Q: What does ML-r2SCAN meta-GGA give for YScAgGa [F-43m]?
A: The Drude plasma frequency is 3.33 eV.

Q: What does ML-r2SCAN meta-GGA give for AuBa on amorphous ZrO2 with 2 O/nm² between them (remark: a learned potential made the glass; this method failed a lab check)?
A: The effective gate work function φm,eff is 3.57 eV.

Q: What does ML-r2SCAN meta-GGA give for AgKAuF6 [P321]?
A: The conduction-band effective mass is 12.1 m₀.

Task: estimate the ML-r2SCAN meta-GGA result for NbNi3 deposited on ZnO(000-1).
Answer: specific interface energy γi 0.56 J m⁻²

Q: What does ML-r2SCAN meta-GGA give for the zirconium nickel germanide Zr2Ni8Ge [C2/m]?
A: The predicted band gap Eg is 0.00 eV.

Task: estimate the ML-r2SCAN with HSE06 band edges result for Ni substituting for Sn in ZnSnAsP [I212121] (remark: further charges may be stable).
Answer: (0/-) defect level above the top of the valence band 0.31 eV

Task: estimate the ML-DD-RSH-CAM result for a Se-site vacancy in Ag2Al2SeS3 [C2] (remark: further charges may be stable).
Answer: (0/-) defect level above the top of the valence band 2.76 eV

Q: What does ML-r2SCAN meta-GGA give for the hafnium vanadium nitride HfV7N8 [Fm-3m] (remark: without LO-TO splitting)?
A: The highest phonon wavenumber at q = 0 (without LO–TO splitting) is 657 1/cm.

Task: estimate the ML-r2SCAN+rVV10 result for a-GaSeS (atomic ratio Ga:Se:S = 47:37:16) (remark: a learned potential made the glass).
Answer: mass density (ρ) 4.55 g/cc

Task: estimate the ML-r2SCAN with HSE06 band edges result for HfNi2Ga deposited on InAs(100) (remark: this method failed a lab check).
Answer: Schottky barrier height for electrons -0.48 eV

Q: What does ML-r2SCAN+rVV10 give for B-terminated HfB2(0001) with a Cu(111) overlayer (remark: this method failed a lab check)?
A: The ideal work of separation is 4.08 J m⁻².

Q: What does ML-r2SCAN+rVV10 with HSE06 band edges give for LaInO3(100) with an Au(001) overlayer?
A: The Schottky barrier height for electrons is 2.03 eV.

Task: estimate the ML-r2SCAN+rVV10 with HSE06 band edges result for Fd-3m C(100)/P63/mmc MoTe2(0001), coincidence cell 2.
Answer: VBO (C relative to MoTe2) -1.01 eV

Task: estimate the ML-r2SCAN meta-GGA result for amorphous FeNbCoB alloy (atomic ratio Fe:Nb:Co:B = 71:14:6:9) (remark: a learned potential made the glass; the modulus is about 15% above a fully relaxed glass's).
Answer: Young's modulus E 149 GPa

Q: What does ML-r2SCAN+rVV10 give for 2L-NiP2S4 (remark: this method failed a lab check)?
A: The W_sep is 0.283 J m⁻².

Q: What does ML-r2SCAN meta-GGA give for a neutral In-site vacancy in Ba-Zn-In compound Ba2ZnIn [Fm-3m] (In-rich)?
A: The formation energy is 0.80 eV.

Task: estimate the ML-r2SCAN meta-GGA result for chlorine in aluminum at 600 K.
Answer: free energy of grain boundary segregation -1.41 eV

Task: estimate the ML-DFT (PBEsol) result for the cesium lead antimonide CsPbSb [R-3m].
Answer: predicted band gap Eg 0.00 eV

Task: estimate the ML-r2SCAN+rVV10 result for C16H15NO3Re2 [P21/m].
Answer: mh* 16.4 m₀

Q: What does ML-r2SCAN+rVV10 give for P21/c ZrO2(11-1) on Pm-3m BaSnO3(100) (remark: this method failed a lab check)?
A: The ideal work of separation is 1.69 J m⁻².

Q: What does ML-r2SCAN meta-GGA give for a neutral Pt-site vacancy in Sc-Rh-Pt compound Sc5Rh4Pt [P4/mmm] (Pt-rich)?
A: The formation energy is 2.05 eV.

Task: estimate the ML-r2SCAN with HSE06's shift result for amorphous La55Si35Rh10 oxide (remark: a learned potential made the glass; this method failed a lab check).
Answer: predicted Tauc gap 4.54 eV

Q: What does ML-r2SCAN+rVV10 give for Bi2PO5F17 [P-1]?
A: The bulk modulus K is 15.1 GPa.

Q: What does ML-r2SCAN meta-GGA give for the Ca-Pd-Ga compound CaPdGa3 [Cmcm]?
A: The resistivity ρ at 300 K is 19.9 micro-ohm cm.